These notes report only estimates from a machine-learned model of what the named methods would give, not calculations or measurements. Some random noise has been added.

The ML-predicted DFT (r2SCAN) number for the interfacial segregation energy (energy at the preferred interface site, taking the semiconductor interior as zero) of the Mg_Si substitutional defect at the buried interface of Sb (arsenic type)-covered Si(100) (remark: an idealized interface) is about -1.58 eV.
Result for the interface between Li(110) and Nb-ended NbB₂(0001) containing 2.4 sulfur atoms per square nanometre (remark: not checked against measurements), ML-predicted DFT (r2SCAN) level, relaxed adhesion energy (work per area to split the interface, minimized over which surface keeps the impurity): 1.99 J/m2.
Modelling an interstitial molybdenum atom held at a monovacancy with two N substituted in its first shell in silicon (Si) with ML-predicted hybrid DFT (HSE06), one finds that the sequential binding energy (energy with which the preformed neutral cluster holds one further neutral interstitial) is 1.56 eV.
The entry for an interstitial boron atom at the interface that Si(110) forms with YB₁₂ (relaxed from COD 2310102) (remark: an idealized interface) records the ML-predicted DFT (r2SCAN) segregation energy per atom (most stable interface position minus a position inside the semiconductor) as -2.77 eV.
Within the ML-predicted DFT (r2SCAN) approximation, the segregation energy (dopant energy at the best interface site minus that inside the semiconductor) for the CuZn/Si(111) interface with the Au_i defect (remark: an idealized interface) takes the value about -1.75 eV.
Applied to an interface holding 4.3 atoms of phosphorus per square nanometre between Ni(001) and Ta-ended ε-TaN-structured TaN(0001) (remark: not checked against measurements), ML-predicted DFT (r2SCAN) gives the interfacial work of separation as 4.7 J/m2.
With exchange and correlation described by ML-predicted hybrid DFT (HSE06), the association energy for neutral pair from neutral constituents (isolated defects minus complex) for As on S's site next to interstitial Pd in 2H-WS2 (P63/mmc) is 1.30 eV.
Note on the interface between Sr(001) and Ti-ended Ti₅Si₃(0001) containing 4.9 atoms/nm² of hydrogen (remark: not checked against measurements): relaxed separation work with ML-predicted DFT (r2SCAN) is 1.3 J/m2.
